ML estimates for known or invented materials (not simulated directly):

## P₃H₁₂SN₃O₄ (space group P1, triclinic)
ML-r2SCAN+rVV10 results
E_form: -0.81 eV/atom

## Cu₂Zr (space group Imma, orthorhombic)
ML-DFT-r2SCAN results
estimated electronic band gap: 0.00 eV

## Pm3̄m FeRh(100) on top of P6₃/mmc SrCuAs(112̄0), lattice match 3
ML-r2SCAN+rVV10 with HSE06 band edges results
remark: this method failed a lab check
Schottky barrier height for electrons: 0.45 eV

## Tl₂AlYO₆ (space group C2/c, monoclinic)
ML-DFT-r2SCAN results
ε_elec from r2SCAN: 4.99